Surrogate-model predictions

| Crystal | Functional | Remark | Work of separation [J/m^2] |
|---|---|---|---|
| hexagonal MoSe2 (0001)/rhombohedral NaYS2 (0001) | ML-r2SCAN+rVV10 | - | 0.28 |
| cubic LaSb (100)/vacancy-ordered double perovskite Cs2ZrCl6 (100) | ML-r2SCAN+rVV10 | this method failed a lab check: work of separation | 0.15 |
| fcc Ag (111)/cubic HfC (100) | ML-r2SCAN+rVV10 | - | 1.6 |
| tetragonal PdHg (111)/rhombohedral RbLaS2 (10-14) | ML-r2SCAN+rVV10 | this method failed a lab check: work of separation | 1.14 |
| tetragonal KN3 (112)/orthorhombic PdSe2 (001) | ML-r2SCAN+rVV10 | - | 0.31 |
| I4/mmm HfH2(112) on Pm-3m BaZrO3(100) | ML-r2SCAN+rVV10 | this method failed a lab check: work of separation | 1.72 |
| WC-type MoP (10-11)/hexagonal HfB2 (10-11) | ML-r2SCAN+rVV10 | - | 4.98 |
| cubic AcH2 (111)/rhombohedral PdCoO2 (01-15) | ML-r2SCAN+rVV10 | - | 3.13 |
| P-6m2 WC(10-10) on Fm-3m Li3Sb(111) | ML-r2SCAN+rVV10 | this method failed a lab check: work of separation | 1.56 |
| P6/mmm YGa2(0001) on Fm-3m ThN(100) | ML-r2SCAN+rVV10 | - | 1.95 |
| cubic LaCd (110)/chalcopyrite MgGeP2 (001) | ML-r2SCAN+rVV10 | this method failed a lab check: work of separation | 2.1 |
| Pnma FeB(110) on I4/mmm TaNi2(112) | ML-r2SCAN+rVV10 | - | 4.44 |
| rhombohedral Al2O3 (0001)/orthorhombic BaBr2 (001) | ML-r2SCAN+rVV10 | - | 1.02 |
| tetragonal Ba2ZrO4 (001)/tetragonal PbTiO3 (210) | ML-r2SCAN+rVV10 | - | 1.52 |
| cubic SrCl2 (110)/rhombohedral KTbS2 (10-14) | ML-r2SCAN+rVV10 | - | 0.47 |
| anti-ThCr2Si2-type La2BiO2 (103)/tetragonal La2O2Te (103) | ML-r2SCAN+rVV10 | this method failed a lab check: work of separation | 1.6 |
| tetragonal CuAu (101)/AuCu3-type TmIn3 (100) | ML-r2SCAN+rVV10 | - | 2.4 |
| PbF2 (111) with a Cr (110) overlayer | ML-r2SCAN+rVV10 | this method failed a lab check: a work of adhesion's change between two substrates | 1.3 |
| antifluorite K2S (111)/orthorhombic Na2PtO2 (011) | ML-r2SCAN+rVV10 | - | 0.5 |
| Ruddlesden-Popper Ba2ZrS4 (001)/spinel ZnAl2S4 (100) | ML-r2SCAN+rVV10 | - | 0.64 |
| rutile-type GeO2 (110) with a La (111) overlayer | ML-r2SCAN+rVV10 | this method failed a lab check: a work of adhesion's change between two substrates | 2.76 |
| P-31m SrSb2O6(10-11) on P63/mmc CaIn2P2(0001) | ML-r2SCAN+rVV10 | - | 1.57 |
| orthorhombic Ag3Sn (001)/ZrSi2-type HfGe2 (001) | ML-r2SCAN+rVV10 | - | 1.54 |
| P42/nmc Zn3P2(001) on P4mm BaTiO3(100) | ML-r2SCAN+rVV10 | - | 0.98 |